Values estimated by a neural network (not calculations):

C26H18N6O12 (P-1, triclinic) was studied in ML-hybrid DFT (HSE06), where its predicted band gap equals 2.89 eV. Within ML-hybrid DFT (HSE06), Cl27 Cs3 Cu2 K10 Tl12 (C2/c, monoclinic) is found to have a predicted band gap of 3.45 eV. Within ML-hybrid DFT (HSE06), K2UO2F4 (P-3) is found to have a predicted band gap of 4.89 eV. hafnium manganese copper germanide (Hf2MnCu4Ge4) (Immm, orthorhombic) was studied in ML-hybrid DFT (HSE06), where its predicted band gap equals 0.00 eV. Ag3 Br3 F1 (Cmcm, orthorhombic) was studied in ML-hybrid DFT (HSE06), where its predicted band gap equals 0.00 eV. Ca1 Ge3 O16 Sb1 Y5 (P6_3, hexagonal) was studied in ML-hybrid DFT (HSE06), where its predicted band gap equals 4.49 eV. C2 La1 O6 Rb1 (C2/c, monoclinic) was studied in ML-hybrid DFT (HSE06), where its predicted band gap equals 6.28 eV. Within ML-hybrid DFT (HSE06), cobalt platinum gallium telluride (CoPtGa2Te6) (P2_1/m, monoclinic) is found to have a predicted band gap of 0.00 eV.